Estimated by a model fitted to DFT

Formula	Functional	Remark	Result
tetragonal Nb5Te4(110) on top of trigonal Li2CeP2(0001)	ML-predicted r2SCAN+rVV10	this method failed a lab check: work of separation	separation work 0.36 J/m^2
cubic IrP3(100) on top of tetragonal BaTiO3(100)	ML-predicted r2SCAN+rVV10	-	separation work 1.14 J/m^2
cubic ScPt(110) on top of cubic ZrRu(100)	ML-predicted r2SCAN+rVV10	-	separation work 3.89 J/m^2
F-43m InP(110) on P21/c Ca3WO6(001)	ML-predicted r2SCAN+rVV10	-	separation work 0.93 J/m^2
monoclinic Bi2In4S9(100) on top of cubic LiCl(100)	ML-predicted r2SCAN+rVV10	-	separation work 0.21 J/m^2
TaN(10-11) [P-6m2] on top of rhombohedral SbI3(10-11)	ML-predicted r2SCAN+rVV10	this method failed a lab check: work of separation	separation work 2.4 J/m^2
trigonal MgI2(01-11) on top of spinel MgSc2S4(110)	ML-predicted r2SCAN+rVV10	-	separation work 0.49 J/m^2
tetragonal BaTiO3(110) on top of cubic InP(100)	ML-predicted r2SCAN+rVV10	-	separation work 0.8 J/m^2
monoclinic Pt5Se4(001) on top of monoclinic GdNbO4(110)	ML-predicted r2SCAN+rVV10	this method failed a lab check: work of separation	separation work 0.66 J/m^2
hexagonal ZnS(10-10) [4H polytype] on top of emplectite BiCuS2(001)	ML-predicted r2SCAN+rVV10	-	separation work 0.6 J/m^2
Pd(001) on a B-terminated aluminium diboride-structured ZrB2(0001) substrate	ML-predicted r2SCAN+rVV10	this method has passed no lab check, and failed one on pairs that react	ideal work of separation (W_sep) 4.77 J/m^2
C49 ZrSi2(021) on top of fluorite-type NiSi2(110)	ML-predicted r2SCAN+rVV10	-	separation work 2.18 J/m^2
cubic LaSn3(100) on top of cubic BAs(111)B	ML-predicted r2SCAN+rVV10	this method failed a lab check: work of separation	separation work 1.87 J/m^2
monoclinic Ni3Sn4(20-1) on top of Chevrel-phase Mo3Te4(11-20)	ML-predicted r2SCAN+rVV10	-	separation work 0.91 J/m^2
Fm-3m Rh(100) on Cmc21 MoP2(111)	ML-predicted r2SCAN+rVV10	-	separation work 4.37 J/m^2
P42/mnm MnF2(100) on Pn-3m Ag2O(100)	ML-predicted r2SCAN+rVV10	-	separation work 0.95 J/m^2